ML-r²SCAN+U gives BeFeCrO4 [P4122] an elastic stiffness constant C66 of 81.2 GPa. ML-r²SCAN+U and HSE06 predicts that CVSi2O7 [C2] has an elastic stiffness constant C66 of 64.9 GPa. ML-DFT (r2SCAN) gives Ba3Mg2 [P4/mmm] an elastic stiffness constant C66 of 13.3 GPa. ML-r²SCAN+rVV10 predicts that C7H6ClNO4P [No. 2] has an elastic stiffness constant C66 of 8.0 GPa. ML-r²SCAN+rVV10 predicts that HfMnS6 [Pm] has an elastic stiffness constant C66 of 29.8 GPa. ML-DFT (r2SCAN) gives Ag4Mg3 [No. 139] an elastic stiffness constant C66 of 50.3 GPa. ML-DFT (r2SCAN) gives Zr3Zn [No. 63] an elastic stiffness constant C66 of 39.8 GPa. ML-DFT (r2SCAN) predicts that Nb2ScSb [No. 63] has an elastic stiffness constant C66 of 36.8 GPa.